crystal  space group  theory  remark  predicted least direct gap [eV]
LiAc$_3$SnS$_7$  #173  ML-DFT-HSE06  -  3.37
BaAs$_2$C$_3$  #11  ML-r2SCAN+rVV10  -  0.90
Pb3SnTe4  R-3m  ML-r2SCAN+rVV10  -  0.65
CsRb2BAs2  C2/c  ML-r2SCAN+rVV10  -  1.94
BaZnSn$_2$As$_4$  #82  ML-DFT-r2SCAN  -  0.33
Zn$_{15}$SnTe$_{16}$  #217  ML-r2SCAN+rVV10  -  1.08
CaCuScSeS$_2$  #63  ML-DFT-r2SCAN  -  1.12
LuBi3Mo2O12  C2/c  ML-DFT-r2SCAN  -  3.09
GeAs$_4$S$_7$  #8  ML-r2SCAN+rVV10  -  1.02
Ni3CdO4  I4/mmm  ML-DFT-HSE06  -  3.06
ordered Cd$_{0.8}$Hg$_{0.2}$Te  #82  ML-r2SCAN+rVV10  -  0.77
NaBa$_3$TaS$_6$  #167  ML-DFT-HSE06  -  2.17
calcium hexafluorozirconate  #12  ML-DFT-r2SCAN  -  7.68
C12H36AgBiBr12N4  P-1  ML-DFT-HSE06  -  3.37
Ba$_2$Cu$_2$RuO$_6$  #8  ML-r2SCAN+U  -  0.48
Cs3Au3Bi2  R-3m  ML-r2SCAN+rVV10  -  1.45
Cs$_2$LiGaBi$_2$  #72  ML-DFT-HSE06  -  0.77
La$_2$ZnRuO$_6$  #225  ML-DFT-HSE06  -  1.68
RaRuCl6  C2/c  ML-r2SCAN+rVV10  -  0.52
NaCBr$_3$  #161  ML-r2SCAN+rVV10  -  4.27
NdSb2AsSe6  P21/m  ML-r2SCAN+rVV10  4f levels left out  0.77
Ge$_{14}$H$_{15}$O$_{22}$S$_4$Sc$_3$  #2  ML-DFT-HSE06  -  4.11
K4Bi6S13  R-3c  ML-DFT-r2SCAN  -  1.21
K$_3$Nb$_3$O$_6$(BO$_3$)$_2$  #157  ML-DFT-r2SCAN  -  3.06
C$_7$H$_8$SN  #19  ML-r2SCAN+rVV10  -  3.35
In$_6$GaSb$_3$Te$_4$Se$_9$  #43  ML-r2SCAN+rVV10  -  1.09
Ba$_2$Cu(NbO$_4$)$_2$  #12  ML-DFT-HSE06  -  3.99
Sr$_4$Ta$_2$O$_9$  #150  ML-DFT-HSE06  -  5.85
Sr2ZnS3  Pnma  ML-r2SCAN+rVV10  -  2.78
LiLaNH  #129  ML-DFT-HSE06  -  1.53
Ca$_8$Mg$_4$Mn$_6$Ni$_3$O$_{21}$  #2  ML-r2SCAN+U  -  2.47
MgHfCl$_6$  #111  ML-DFT-HSE06  -  5.34